Estimates for ideal, clean interfaces

Calculations on Pnma Sr3SiO(100) on top of P-4m2 AlInAs2(100) [zincblende (110)] with ML-r2SCAN+rVV10 yield a separation work of 0.94 J/m².
With ML-r2SCAN+rVV10, we obtain for Pna2_1 BiInO3(110) on top of R-3m CuAlO2(01-12) a separation work of 0.81 J/m².